A fitted model's guesses for possibly hypothetical materials.

With ML-r2SCAN+rVV10, we obtain for bilayer LuCl(SH)$_2$ (space group 62) (remark: this method failed a lab check) a work of adhesion (W$_{ad}$) of 0.472 J/m2.
Calculations on two-layer CaHCl with ML-r2SCAN+rVV10 (remark: this method failed a lab check) yield a work of adhesion (W$_{ad}$) of 0.363 J/m2.
With ML-r2SCAN+rVV10, we obtain for bilayer NaRe2O4F7 (remark: this method failed a lab check) a work of adhesion (W$_{ad}$) of 0.291 J/m2.
Calculations on bilayer HfTiS4 with ML-r2SCAN+rVV10 (remark: this method failed a lab check) yield a work of adhesion (W$_{ad}$) of 0.291 J/m2.